Note: every value here is a machine-learned estimate of the named method's result; none was calculated or measured. Some random noise has been added.

With exchange and correlation described by surrogate HSE06, the binding energy (cost of moving the two defects far apart, all species neutral) for In2O3 (Ia-3) with an interstitial Au atom sitting right next to P substituting for In is 1.0 eV.
Next is the Al(111)/B-ended AlB2(0001) (aluminium diboride structure) interface with Cl at a dose of 8.6e14 cm^-2 (remark: this method has passed no lab check, and failed one on pairs that react), where surrogate r2SCAN+rVV10 puts the work of separation at 0.86 J/m².
Our surrogate r2SCAN estimate of the solute segregation energy (energy with the dopant at its preferred interface site less that with it in the semiconductor) for an interstitial Ta atom sitting between the ZrN film and the Ge(001) surface (remark: an idealized interface) is about -3.3 eV.
Property: cluster binding energy (isolated neutral vacancy and dopants minus the neutral cluster); system: a complex of one vacancy and one As and two C on adjoining lattice sites in germanium; surrogate HSE06 value: about 2.0 eV.
For an overlayer of In(101) on C-ended WC(0001) (tungsten carbide structure) with 3.0e14 atoms/cm² of C at the buried interface (remark: not checked against measurements), surrogate r2SCAN gives the relaxed interfacial work of separation as 1.7 J/m2.
The surrogate HSE06 pair binding energy (energy of the isolated neutral defects minus that of the neutral pair) for a complex of substitutional C on the O site and Br occupying one O site at nearest-neighbour separation in quartz-type GeO2 is 3.7 eV.
Next is an extra Ni atom between lattice sites at the interface of SiGe(110) with an overlayer of NiSi2 (remark: an idealized interface), where surrogate r2SCAN puts the dopant segregation energy at about -1.4 eV.
Surrogate HSE06 predicts the pair binding energy for the 1NN complex of the Si_O substitutional defect with Ag at an interstitial site in rutile SnO2 (remark: all defects neutral) to be 1.79 eV.
The defect-pair binding energy obtained with surrogate HSE06 for the 1NN complex of B occupying one Ge site with one vanadium atom in place of a host Ge atom in Ge (Fd-3m) (remark: all defects neutral) is about 0.8 eV.
Checked the surrogate HSE06 pair binding energy (neutral charge states, negative if unbound) for an interstitial Cu atom with one Ni atom in an interstitial position as its nearest neighbour in TiO2 (I41/amd) and got about 0.04 eV.
Property: complex binding energy (sum of the two neutral formation energies minus that of the neutral pair); system: Mg substituting for Ga as a nearest neighbour of Cl substituting for Sb in zinc-blende GaSb; surrogate HSE06 value: 1.9 eV.
